Machine-learning estimates, not calculations

ML-estimated r2SCAN predicts that the interstitial As atom carrying total charge +1 in Sc2O3 (Ia-3) (bixbyite) has a kinetic barrier to long-range diffusion of 1.26 eV. ML-predicted r2SCAN predicts that Si(i) carrying total charge -2 in YOF (rhombohedral) has a migration enthalpy of 1.64 eV. ML-HSE06 predicts that the 0 state of diffusing Ge interstitials in InP (F-43m) (zinc-blende) has a kinetic barrier to long-range diffusion of 0.85 eV. ML-r2SCAN gives Pt migration by the interstitial mechanism in ZnSe (F-43m) (zinc-blende, charge 0) an activation energy for migration of 0.6 eV. ML-estimated r2SCAN predicts that W migration by the interstitial mechanism in SiC (P63mc) (4H, charge +4) has a migration energy of 2.07 eV. ML-predicted r2SCAN predicts that B in interstitial configuration with charge +1 in bulk 2H-WSe2 has a migration barrier of 1.07 eV. ML-estimated r2SCAN gives the -1 state of B on the Zn site paired with a Zn vacancy in wurtzite ZnO an activation energy for migration of 2.01 eV. estimated r2SCAN gives vacancy-assisted Br on O sites (with V_O) in charge state +3 in SnO2 (P42/mnm) (rutile) a migration enthalpy of 2.24 eV.